Estimated by a model fitted to DFT

Compound & Functional & Remark & Separation work [J/m²] \\
\hline
monoclinic LaNbO$_{4}$(110) covered by cubic FeNi$_{3}$(110) & estimated r2SCAN+rVV10 & this method failed a lab check: work of separation & 1.24 \\
Pm-3m Sc3InN(110) on C2/m BaBiO3(10-1) & estimated r2SCAN+rVV10 & this method failed a lab check: work of separation & 4.18 \\